Task: estimate the ML-DD-r2SCANH with spin-orbit coupling result for I2In (Pnma, No. 62).
Answer: DD-r²SCANH E_g(min. direct) − E_g(fundamental) 0.065 eV

Task: estimate the ML-DD-r2SCANH with spin-orbit coupling result for LaMg3NbO7 (Pna2_1, No. 33).
Answer: DD-r²SCANH E_g(min. direct) − E_g(fundamental) 0.033 eV

Q: What does ML-DD-r2SCANH give for AsMo2O3P (P3, No. 143)?
A: The DD-r²SCANH E_g(min. direct) − E_g(fundamental) is 0.206 eV.

Q: What does ML-DD-r2SCANH with spin-orbit coupling give for HfO8Pb3 (Immm, No. 71)?
A: The DD-r²SCANH E_g(min. direct) − E_g(fundamental) is 0.002 eV.

Task: estimate the ML-DD-r2SCANH with spin-orbit coupling result for AsCd2HgI3 (Pmm2, No. 25).
Answer: DD-r²SCANH E_g(min. direct) − E_g(fundamental) 0.000 eV

Task: estimate the ML-DD-r2SCANH with spin-orbit coupling result for AgSScTe (P3m1, No. 156).
Answer: DD-r²SCANH E_g(min. direct) − E_g(fundamental) 0.607 eV

Task: estimate the ML-DD-r2SCANH with spin-orbit coupling result for AgAsInKTe (Pc, No. 7).
Answer: DD-r²SCANH E_g(min. direct) − E_g(fundamental) 0.002 eV

Task: estimate the ML-DD-r2SCANH with spin-orbit coupling result for La2CdPtO6 (P3).
Answer: DD-r²SCANH E_g(min. direct) − E_g(fundamental) 0.071 eV

Task: estimate the ML-DD-r2SCANH with spin-orbit coupling result for Ba7Cl2F12 (P-6).
Answer: DD-r²SCANH E_g(min. direct) − E_g(fundamental) 0.005 eV

Task: estimate the ML-DD-r2SCANH with spin-orbit coupling result for MgBe3In8Ge4O24 (Cmm2).
Answer: DD-r²SCANH E_g(min. direct) − E_g(fundamental) 0.009 eV

Q: What does ML-DD-r2SCANH with spin-orbit coupling give for ordered Sr3P1.5Sb0.5 (R-3c, No. 167)?
A: The DD-r²SCANH E_g(min. direct) − E_g(fundamental) is 0.005 eV.

Q: What does ML-DD-r2SCANH with spin-orbit coupling give for LiCa3PrSr3SeS7 (Cm) (remark: 4f levels left out)?
A: The DD-r²SCANH E_g(min. direct) − E_g(fundamental) is 0.137 eV.

Task: estimate the ML-DD-r2SCANH with spin-orbit coupling result for Ca3ZnO4 (Pm-3m).
Answer: DD-r²SCANH E_g(min. direct) − E_g(fundamental) 0.307 eV

Task: estimate the ML-DD-r2SCANH result for K4Pr2S4Se3 (P2, No. 3) (remark: 4f levels left out).
Answer: DD-r²SCANH E_g(min. direct) − E_g(fundamental) 0.371 eV

Q: What does ML-DD-r2SCANH with spin-orbit coupling give for Au3PrSe6 (P3_121, No. 152) (remark: 4f levels left out)?
A: The DD-r²SCANH E_g(min. direct) − E_g(fundamental) is 0.210 eV.

Task: estimate the ML-DD-r2SCANH result for Nd3O12Sb5 (I-43m, No. 217) (remark: 4f levels left out).
Answer: DD-r²SCANH E_g(min. direct) − E_g(fundamental) 0.010 eV

Task: estimate the ML-DD-r2SCANH with spin-orbit coupling result for Si3As2S9 (I-43m).
Answer: DD-r²SCANH E_g(min. direct) − E_g(fundamental) 0.045 eV

Q: What does ML-DD-r2SCANH with spin-orbit coupling give for KO8Re2Tl (P-1, No. 2)?
A: The DD-r²SCANH E_g(min. direct) − E_g(fundamental) is 0.055 eV.

Task: estimate the ML-DD-r2SCANH with spin-orbit coupling result for Ge2O7Sr3 (Cmcm, No. 63).
Answer: DD-r²SCANH E_g(min. direct) − E_g(fundamental) 0.219 eV

Q: What does ML-DD-r2SCANH with spin-orbit coupling give for Ra2Zr3Al6Si2Se15 (R3)?
A: The DD-r²SCANH E_g(min. direct) − E_g(fundamental) is 0.053 eV.

Q: What does ML-DD-r2SCANH with spin-orbit coupling give for BaMgSiTe4 (C2)?
A: The DD-r²SCANH E_g(min. direct) − E_g(fundamental) is 0.171 eV.

Task: estimate the ML-DD-r2SCANH with spin-orbit coupling result for AsCdP (I2_12_12_1, No. 24).
Answer: DD-r²SCANH E_g(min. direct) − E_g(fundamental) 0.585 eV

Q: What does ML-DD-r2SCANH with spin-orbit coupling give for MgO6SeSi (P312, No. 149)?
A: The DD-r²SCANH E_g(min. direct) − E_g(fundamental) is 0.197 eV.

Task: estimate the ML-DD-r2SCANH with spin-orbit coupling result for Ba2GeTe5 (Cm, No. 8).
Answer: DD-r²SCANH E_g(min. direct) − E_g(fundamental) 0.063 eV

Task: estimate the ML-DD-r2SCANH with spin-orbit coupling result for Ruddlesden–Popper O7Sn2Sr3 (Cmc2_1, No. 36).
Answer: DD-r²SCANH E_g(min. direct) − E_g(fundamental) 0.135 eV

Q: What does ML-DD-r2SCANH with spin-orbit coupling give for CsCa3YMg3SeS7 (Cm)?
A: The DD-r²SCANH E_g(min. direct) − E_g(fundamental) is 0.090 eV.

Task: estimate the ML-DD-r2SCANH with spin-orbit coupling result for Na2O (Fd-3m, No. 227).
Answer: DD-r²SCANH E_g(min. direct) − E_g(fundamental) 0.002 eV

Q: What does ML-DD-r2SCANH with spin-orbit coupling give for Zn4O(PO4)2 (P21/c)?
A: The DD-r²SCANH E_g(min. direct) − E_g(fundamental) is 0.007 eV.

Q: What does ML-DD-r2SCANH give for CGe (P3m1, No. 156)?
A: The DD-r²SCANH E_g(min. direct) − E_g(fundamental) is 1.168 eV.

Task: estimate the ML-DD-r2SCANH with spin-orbit coupling result for As2BCs3 (Immm, No. 71).
Answer: DD-r²SCANH E_g(min. direct) − E_g(fundamental) 0.229 eV

Q: What does ML-DD-r2SCANH with spin-orbit coupling give for C6Ge11Mg15N34Sr2 (R-3m, No. 166)?
A: The DD-r²SCANH E_g(min. direct) − E_g(fundamental) is 0.014 eV.

Task: estimate the ML-DD-r2SCANH with spin-orbit coupling result for Zn2N2S6 (C2/m).
Answer: DD-r²SCANH E_g(min. direct) − E_g(fundamental) 0.209 eV